These notes report only estimates from a machine-learned model of what the named methods would give, not calculations or measurements. Some random noise has been added.

Property: relaxed work of separation (cost per unit area of detaching the film, with the impurity on the more favourable face); system: Mo(110) on rock salt-type CaO(110) with F at 0.89 monolayer coverage where the two meet (remark: this method failed a lab check: a work of adhesion's change between two substrates); surrogate r2SCAN+rVV10 value: 1.70 J/m².
Surrogate r2SCAN+rVV10 puts the relaxed film-substrate work of separation for a film of Cu3Au(111) on C49-type TiSi2(111) with 0.58 ML of H at the interface (remark: this method has passed no lab check, and failed one on pairs that react) at 1.78 J/m2.
The table lists the surrogate HSE06 incremental interstitial binding energy for the defect in germanium made by adding the Cr interstitial to the Sb2V complex (remark: all defects neutral) as 2.60 eV.
For the interfacial work of separation (both surfaces relaxed, impurity retained by the one that binds it more strongly) for Ni(001) bonded to TiO2(110) (rutile structure) with Cl at a dose of 9.1e14 cm^-2 in between (remark: this method failed a lab check: a work of adhesion's change between two substrates), the surrogate r2SCAN+rVV10 value is about 0.4 J/m2.
Entry for Rh(111) bonded to Li2O(111) (antifluorite structure) with 12.3 atoms of F per square nanometre in between (remark: not checked against measurements): surrogate r2SCAN film-substrate work of separation (including relaxation, with the impurity remaining on the surface where it is more stable) = about 0.4 J/m².
With the surrogate r2SCAN functional, the segregation energy (final minus initial energy as the dopant leaves the semiconductor interior for the best interface site) for the S interstitial placed at the MoSi2-on-Ge(110) interface (remark: an idealized interface) works out to -1.8 eV.
The surrogate HSE06 number for the interstitial detachment energy (cost of moving the added interstitial far from the cluster, all species neutral) of interstitial vanadium trapped by a vacant site bordered by three S in substitutional positions in germanium is 3.2 eV.
Density functional theory with surrogate r2SCAN puts the interfacial work of separation (both surfaces relaxed, impurity retained by the one that binds it more strongly) for CuAu(101) in contact with TaC(001) (rock salt structure) across an interface containing S at a coverage of 0.67 ML (remark: not checked against measurements) at 0.76 J/m2.
Going by surrogate HSE06, the attachment energy (one extra neutral interstitial joining a neutral cluster, positive if bound) for a vacant site bordered by four Sn in substitutional positions in germanium after capturing Ta at an interstitial site should be 2.1 eV.
We report the surrogate HSE06 neutral complex binding energy for interstitial Hf and the Ni_Ga substitutional defect in adjacent positions in the wurtzite GaN lattice as 4.2 eV.
